Surrogate-model predictions

We ran ML-estimated r2SCAN+rVV10 on Pm-3m ZrRu(111) on P63/mcm Hf5Si3(0001) and found that its ideal work of separation (W_sep) is 5.4 J m-2. We ran ML-estimated r2SCAN+rVV10 on Fm-3m Al(110) on P-3m1 Co2AlSi2(01-11) and found that its ideal work of separation (W_sep) is 2.5 J m-2. We ran ML-estimated r2SCAN+rVV10 on Ni(001)/Y2Si2O7(110) (remark: this method failed a lab check: a work of adhesion's change between two substrates) and found that its separation work is 1.4 J m-2. We ran ML-estimated r2SCAN+rVV10 on P63/mmc CuScO2(10-10) with a P63/mmc Ho(0001) overlayer (remark: this method failed a lab check: work of separation) and found that its ideal work of separation (W_sep) is 2.6 J m-2. When Cmcm NiB(110) with a Pm-3m TiRu(100) overlayer is calculated with ML-estimated r2SCAN+rVV10, the ideal work of separation (W_sep) is 5.3 J m-2. When Cmcm ZrSi(001) with a Cmcm Pd3S(111) overlayer is calculated with ML-estimated r2SCAN+rVV10, the ideal work of separation (W_sep) is 4.1 J m-2. We ran ML-estimated r2SCAN+rVV10 on P63/mmc Ta2GaC(0001) on F-43m ZnSe(110) (remark: this method failed a lab check: work of separation) and found that its ideal work of separation (W_sep) is 2.4 J m-2. We ran ML-estimated r2SCAN+rVV10 on P-4m2 AlInAs2(100) [zincblende (110)] with an I4/mmm ZrAl3(001) overlayer (remark: this method failed a lab check: work of separation) and found that its ideal work of separation (W_sep) is 1.4 J m-2. When P63/mmc Co(10-11) with a Pnma NiSi(001) overlayer is calculated with ML-estimated r2SCAN+rVV10, the ideal work of separation (W_sep) is 3.8 J m-2. When Pm-3m TiTc(110) with a Pnnm Zr2Se(010) overlayer is calculated with ML-estimated r2SCAN+rVV10, the ideal work of separation (W_sep) is 3.4 J m-2. We ran ML-estimated r2SCAN+rVV10 on Fdd2 Y3Ge5(001) with a Pm-3m LaZn(110) overlayer and found that its ideal work of separation (W_sep) is 2 J m-2. When I41/a BaWO4(001) with a Pnma Cr3C2(001) overlayer is calculated with ML-estimated r2SCAN+rVV10 (remark: this method failed a lab check: work of separation), the ideal work of separation (W_sep) is 1.7 J m-2. We ran ML-estimated r2SCAN+rVV10 on Pnma Cr3C2(001) with a P-3m1 Ta2C(0001) overlayer and found that its ideal work of separation (W_sep) is 5.4 J m-2. When P6422 TaSi2(0001) with an I4/mcm TiSb2(110) overlayer is calculated with ML-estimated r2SCAN+rVV10, the ideal work of separation (W_sep) is 2.4 J m-2. When Pm-3m AuZn(111) with a R-3m Pt3Te4(0001) overlayer is calculated with ML-estimated r2SCAN+rVV10, the ideal work of separation (W_sep) is 1 J m-2. We ran ML-estimated r2SCAN+rVV10 on Re(0001)/rock salt-type TaN(001) (remark: this method has passed no lab check, and failed one on pairs that react) and found that its separation work is 3.8 J m-2. When Fm-3m KCl(100) with a Fm-3m ThGe(100) overlayer is calculated with ML-estimated r2SCAN+rVV10 (remark: this method failed a lab check: work of separation), the ideal work of separation (W_sep) is 0.7 J m-2. We ran ML-estimated r2SCAN+rVV10 on Pm-3n Mo3Ga(110) with a P6/mmm ThNi2(10-10) overlayer and found that its ideal work of separation (W_sep) is 5.4 J m-2. When P-62m Pd2Ge(10-10) with an I4/m Zr5Te4(110) overlayer is calculated with ML-estimated r2SCAN+rVV10, the ideal work of separation (W_sep) is 1.7 J m-2. When Cmcm Hf3AlN(001) with an I-4 Ti3Ge(101) overlayer is calculated with ML-estimated r2SCAN+rVV10, the ideal work of separation (W_sep) is 3.6 J m-2. We ran ML-estimated r2SCAN+rVV10 on Fm-3m HoAs(100) on R-3m NaErS2(10-14) (remark: this method failed a lab check: work of separation) and found that its ideal work of separation (W_sep) is 1.4 J m-2. When Al(111)/MoSi-ended Mo3Si(001) is calculated with ML-estimated r2SCAN+rVV10 (remark: this method has passed no lab check, and failed one on pairs that react), the separation work is 3.2 J m-2. We ran ML-estimated r2SCAN+rVV10 on P-3m1 TiSe2(0001) on P-31c Ti3O(10-10) and found that its ideal work of separation (W_sep) is 2.2 J m-2. When Fm-3m ErAs(100) with a P42/mnm IrO2(110) overlayer is calculated with ML-estimated r2SCAN+rVV10, the ideal work of separation (W_sep) is 2.3 J m-2. When Fm-3m Cs2ZrCl6(100) with a Pm-3m TbZn(100) overlayer is calculated with ML-estimated r2SCAN+rVV10 (remark: this method failed a lab check: work of separation), the ideal work of separation (W_sep) is 0.7 J m-2. When P-4m2 AlGaAs2(100) [zincblende (110)] with an Im-3m W(111) overlayer is calculated with ML-estimated r2SCAN+rVV10 (remark: this method failed a lab check: work of separation), the ideal work of separation (W_sep) is 2.7 J m-2. We ran ML-estimated r2SCAN+rVV10 on R3m InSe(0001) with a P63/mmc Ti(10-11) overlayer (remark: this method failed a lab check: work of separation) and found that its ideal work of separation (W_sep) is 2.4 J m-2. We ran ML-estimated r2SCAN+rVV10 on Fm-3m Pt(110) on I4/mmm Mn2Au(001) and found that its ideal work of separation (W_sep) is 4.9 J m-2. When Pm-3m PrCd(100) on P63/mmc Hf(0001) is calculated with ML-estimated r2SCAN+rVV10, the ideal work of separation (W_sep) is 2.5 J m-2. We ran ML-estimated r2SCAN+rVV10 on C2/m HgCdO2(100) on Fm-3m Cs2GeF6(111) and found that its ideal work of separation (W_sep) is 0.3 J m-2. When Pmmn Cu3Al(001) on C2/m TaTe2(20-1) is calculated with ML-estimated r2SCAN+rVV10, the ideal work of separation (W_sep) is 1 J m-2. When Cr(110)/OsB2(210) is calculated with ML-estimated r2SCAN+rVV10 (remark: this method has passed no lab check, and failed one on pairs that react), the separation work is 4.1 J m-2.